Learned estimates of DFT results for possibly hypothetical materials

ML-r2SCAN meta-GGA predicts that crystalline Hf$_3$TiC$_4$ deposited on HfO$_2$, interfacial oxygen 2 nm⁻² (remark: a learned potential made the glass) has an unrelaxed interfacial separation energy per unit area of 3.92 J/m^2. ML-r2SCAN+rVV10 predicts that a film of PtSi(100) on Sc$_2$Se$_3$(111) (remark: this method failed a lab check) has an ideal work of separation of 1.10 J/m^2.